Neural-network predictions for materials that may not exist (not simulated directly).

We ran ML-r²SCAN on Li$_2$Ge$_2$O$_5$ (space group Ccc2, orthorhombic) (calculated at 300 K) and found that its κ$_{lat}$ (grain size 100 nm) is 4.7 W/m-K. We ran ML-r²SCAN on CaHf2V6Cr9Rh2 (space group P63mc) and found that its 633 nm reflectance is 58.3 %.